Estimates, from a fitted model

Columns: ML-estimated volume per atom [Å³]; ML-estimated melting temperature T_m [K]; ML-estimated bulk modulus [GPa]
Sn2Pt5P3: 16.78 1132 154
TlSrHSO5: 14.31 954 41.0
RbScSe3: 28.6 1197 28.9
CdAg4Ge2O7: 14.21 1101 88
Li2La10ZnRu4: 27.6 930 46.7
H4ZnC4SO4: 10.58 578 22.7
CsMoCrH3O8: 14.73 659 19.6
Rb2TlBr5: 36.3 621 12.1
K3MgGa4P3S16: 24.2 993 26.4
K2Zr3HgSe8: 27.9 1247 33.7
C5H4ClAgN (P21/c, monoclinic): 11.93 549 15.5
ScH4NBr6: 22.2 455 12.5
NH6CoC6AsO3 (P-1, triclinic): 10.88 599 18.2
NaNdGeO4 (Pna21, orthorhombic): 13.92 1585 88
KLi2P3O9 (P-1, triclinic): 12.90 974 36.0
CaAlCrO4: 10.80 2216 157
CuH5Zr2SIN: 15.21 977 30.7
CeGa8Cu3: 16.53 1022 92
KLuSe2 (R-3m, rhombohedral): 27.7 1744 42.0
CrCoAg2O5: 13.11 1008 66
NaCrS2O6: 13.03 1031 38.6
Eu0.8Ca0.2: 46.8 1027 11.9
Rb2LuBr5O15: 16.95 669 21.8
Sr3ZrCuO6: 14.04 2033 116
Ca3Sn6Hg2F22: 16.33 726 31.5
Ta4Sr0.99Ca0.01O11 (R3, rhombohedral): 12.97 1915 174
Hf6BSb4: 19.90 2141 127
RbYZnSe3: 28.4 1438 28.6
H5AuC3NBr (P21, monoclinic): 12.70 456 11.1
K5SiAs3: 31.1 1025 19.7
VPtNi2 (Fm-3m, cubic): 12.37 1653 222
Li2EuGeSe5 (P21/c, monoclinic): 23.7 1040 36.7